amorphous Si₀.₇₁Al₀.₂₆Sr₀.₀₃O₁.₂₇N₀.₃₈
functional: an ML model of a learned potential
mass density (ρ): 2.64 g/cm^3

amorphous Se₃₇Ge₂₈Te₂₁Sb₈Si₆
functional: an ML model of a learned potential
mass density (ρ): 4.71 g/cm^3